Task: estimate the ML-DFT-r2SCAN result for GaAuLi (#216).
Answer: shear wave velocity 1.40 km s⁻¹

Q: What does ML-DFT-r2SCAN give for NbGe<sub>5</sub> (#164)?
A: The shear wave velocity is 3.04 km s⁻¹.

Q: What does ML-r²SCAN+rVV10 give for CaSr<sub>3</sub>GeSe<sub>5</sub> (#12)?
A: The shear wave velocity is 2.57 km s⁻¹.

Q: What does ML-DFT-r2SCAN give for Mo<sub>4</sub>Si<sub>2</sub>InN (#164)?
A: The shear wave velocity is 3.29 km s⁻¹.